Estimated by a model fitted to DFT

| compound | case | functional | result |
|---|---|---|---|
| wurtzite GaN | interstitial I atom [+3] | ML-predicted r2SCAN | activation energy for migration 1.5 eV |
| 4H-SiC | In_Si + V_Si complex with charge -1 | ML-predicted r2SCAN | energy barrier for diffusion (excluding formation) 4.87 eV |